Machine-learning estimates, not calculations

m-hafnia, tantalum-tungsten pair (Ta<sub>Hf</sub>–W<sub>Hf</sub>) by ML-predicted HSE06 → pairing energy for Ta<sub>Hf</sub><sup>0</sup> + W<sub>Hf</sub><sup>-1</sup> ⇌ (Ta<sub>Hf</sub>–W<sub>Hf</sub>)<sup>-1</sup> (energy cost of separating the pair) 0.17 eV
alpha-quartz silica [P3<sub>2</sub>21], cadmium-chromium pair (Cd<sub>Si</sub>–Cr<sub>i</sub>) by estimated HSE06 → pairing energy for Cd<sub>Si</sub><sup>-2</sup> + Cr<sub>i</sub><sup>+1</sup> ⇌ (Cd<sub>Si</sub>–Cr<sub>i</sub>)<sup>-1</sup> (energy cost of separating the pair) 2.99 eV
4H-silicon carbide [P6<sub>3</sub>mc], phosphorus-iron pair (P<sub>C</sub>–Fe<sub>i</sub>) by ML-estimated HSE06 → pairing energy for P<sub>C</sub><sup>+1</sup> + Fe<sub>i</sub><sup>+1</sup> ⇌ (P<sub>C</sub>–Fe<sub>i</sub>)<sup>+2</sup> (energy cost of separating the pair) -0.51 eV
monoclinic gallium(III) oxide, bromine-chlorine pair (Br<sub>O</sub>–Cl<sub>O</sub>) by estimated HSE06 → pairing energy for Br<sub>O</sub><sup>+1</sup> + Cl<sub>O</sub><sup>+1</sup> ⇌ (Br<sub>O</sub>–Cl<sub>O</sub>)<sup>+2</sup> (energy cost of separating the pair) -0.29 eV
InP [F-43m], Mn migration by the interstitial mechanism, zinc-blende, charge +1 by ML-HSE06 → migration barrier 0.68 eV
Ge [Fd-3m], K migration by the interstitial mechanism, diamond-cubic, charge +1 by estimated r2SCAN → migration barrier 1.26 eV
cubic indium(III) oxide, lithium-nitrogen pair (Li<sub>In</sub>–N<sub>O</sub>) by ML-HSE06 → pairing energy for E<sub>F</sub> at midgap (energy cost of separating the pair) 4.05 eV
wurtzite AlN [P63mc], O on N's site next to interstitial C by ML-HSE06 → pairing energy for neutral pair from neutral constituents (energy cost of separating the pair) 3.21 eV
rhombohedral LaAlO3 [R-3c], Re on La's site next to Ti on Al's site by surrogate HSE06 → pairing energy for Re<sub>La</sub><sup>+1</sup> + Ti<sub>Al</sub><sup>+1</sup> ⇌ (Re<sub>La</sub>–Ti<sub>Al</sub>)<sup>+2</sup> (energy cost of separating the pair) 0.09 eV
GaAs (gallium arsenide), germanium-carbon pair (Ge<sub>Ga</sub>–C<sub>i</sub>) by ML-predicted HSE06 (remark: shallow levels aren't counted) → (+1/0) thermodynamic transition level above the valence band edge 0.72 eV
zinc-blende ZnS, strontium diffusing interstitially, +2 charge state by ML-estimated r2SCAN → migration barrier 1.25 eV
Si (silicon), fluorine-nitrogen pair (F<sub>Si</sub>–N<sub>i</sub>) by estimated HSE06 (remark: shallow levels aren't counted) → (+1/0) thermodynamic transition level above the valence band edge 0.74 eV
CdTe (cadmium telluride), carbon-fluorine pair (C<sub>Cd</sub>–F<sub>i</sub>) by ML-HSE06 → pairing energy for E<sub>F</sub> at the CBM (energy cost of separating the pair) 0.37 eV
cuprite copper(I) oxide, beryllium diffusing interstitially, +2 charge state by ML-predicted r2SCAN → migration barrier 0.53 eV
ordered zinc-blende Si<sub>0.5</sub>Ge<sub>0.5</sub>, carbon diffusing interstitially, +2 charge state by ML-estimated r2SCAN → migration barrier 0.83 eV
bixbyite scandia, cobalt diffusing interstitially, +3 charge state by ML-r2SCAN → migration barrier 2.14 eV
ZnO (zinc oxide), carbon-hydrogen pair (C<sub>Zn</sub>–H<sub>i</sub>) by surrogate HSE06 → pairing energy for C<sub>Zn</sub><sup>+2</sup> + H<sub>i</sub><sup>+1</sup> ⇌ (C<sub>Zn</sub>–H<sub>i</sub>)<sup>+3</sup> (energy cost of separating the pair) 0.22 eV
2H-WSe2 [P63/mmc], Re on W's site next to S on Se's site by ML-predicted HSE06 → pairing energy for Re<sub>W</sub><sup>+1</sup> + S<sub>Se</sub><sup>0</sup> ⇌ (Re<sub>W</sub>–S<sub>Se</sub>)<sup>+1</sup> (energy cost of separating the pair) -0.13 eV
m-zirconium dioxide, magnesium-niobium pair (Mg<sub>Zr</sub>–Nb<sub>Zr</sub>) by estimated HSE06 (remark: shallow levels aren't counted) → (-1/-2) thermodynamic transition level above the valence band edge 4.24 eV
alpha-aluminum oxide, cadmium-lithium pair (Cd<sub>Al</sub>–Li<sub>Al</sub>) by ML-predicted HSE06 → pairing energy for Cd<sub>Al</sub><sup>-1</sup> + Li<sub>Al</sub><sup>-2</sup> ⇌ (Cd<sub>Al</sub>–Li<sub>Al</sub>)<sup>-3</sup> (energy cost of separating the pair) -0.87 eV
Pt (platinum), hydrogen diffusing interstitially by surrogate r2SCAN → migration barrier 0.58 eV
zircon-type ZrSiO<sub>4</sub>, arsenic-boron pair (As<sub>O</sub>–B<sub>Zr</sub>) by surrogate HSE06 (remark: shallow levels aren't counted) → (+4/+2) thermodynamic transition level below the conduction band edge 5.02 eV
CuAu-I ordered In<sub>0.5</sub>Ga<sub>0.5</sub>As [P-4m2], calcium-zinc pair (Ca<sub>Ga</sub>–Zn<sub>Ga</sub>), atomically ordered alloy by estimated HSE06 → pairing energy for neutral pair from neutral constituents (energy cost of separating the pair) -0.01 eV
GaP (gallium phosphide), diffusion of the Be<sub>Ga</sub>-V<sub>Ga</sub> complex, -4 charge state by surrogate r2SCAN → migration barrier 2.05 eV